Estimates, from a fitted model

# ML-estimated thermal conductivity [W/(m K)]; ML-estimated bulk modulus [GPa]; ML-estimated volume per atom [Å³]; ML-estimated Debye temperature [kelvins]; ML-estimated formation enthalpy per atom [eV/atom]
F4LiLu0.7Y0.3 is 3.9 85 11.7 373 -4.03
Co1 Ge1 S1 is 9 128 14.4 520 -0.41
Ga1 Sn1 Te3 is 0.74 30.2 32 165 -0.31
BP0.9Ce0.1 is 35 147 12.5 779 -0.56
Ce1 K1 Sb3 is 1.5 37.4 33 183 -0.79
Fe1 Te3 Ti1 is 1.5 32.8 24 191 -0.54
Ge2 K6 O7 is 1.8 41.7 18.1 308 -2.01
Pt1 Se1 is 11 104 21 192 -0.32
orthorhombic Cs1.98K0.02CoS2 (#72) is 1.0 21.1 32 155 -1.09
Cu2 O14 Sb3 Tb3 is 3.0 146 12.4 435 -2.36
NbP0.855As0.095 is 14 196 16.0 533 -1.00
KSrV2S6F is 0.9 27.7 22 240 -1.55
Ni3 Sb15 Sr10 is 6.2 43.1 30 208 -0.85
Cd1 Cs1 Dy1 S3 is 1.1 30.0 28 197 -1.67
As1 Ca2 Cl1 is 2.8 38.5 26 314 -1.91
Ni0.95Zr0.05 is 48 191 11.4 445 -0.11
Ag0.96Pd0.04W2 is 33 232 16.2 311 0.24
K3.7Li0.12Na0.88TeO6 is 1.3 49.6 15.8 347 -1.72
Fe1 Nb1 O6 Ru1 is 4.7 210 10.9 518 -1.96
La2 Ni1 S4 is 1.3 71 21 293 -1.89
Ge6 Lu2 O21 Sc2 Tm2 is 3.5 155 12.8 451 -2.90
Cu2 O6 Te1 Zr1 is 2.2 79 12.7 372 -1.78
Ag4 S8 Sb1 Tm3 is 0.49 63 22 219 -1.16
Mg4Er0.8Tm0.2B3O10 is 3.4 138 10.1 631 -3.11
Cd3 La1 N3 is 4.4 107 16.0 319 -0.32
Cu3NbS3.73Se0.27 is 3.3 44.0 20 289 -0.71
ZnGa0.49Al1.51O4 is 8 205 9.7 689 -2.86
TbSc0.75In0.25O3 is 2.1 171 12.8 480 -3.65
LaSbTe2O is 1.2 44.1 27 183 -1.57
S4 Sr1 Y2 is 2.2 68 24 316 -2.44
As3 Pt5 Sr1 is 10 139 18.1 209 -0.59
Co3 Ge2 Te6 is 1.6 43.4 23 196 -0.19